Estimated by a model fitted to DFT

HfO2 [Pca21], Pd migration by the interstitial mechanism, polar orthorhombic, charge +2 by ML-estimated r2SCAN → energy barrier for diffusion (excluding formation) 2.18 eV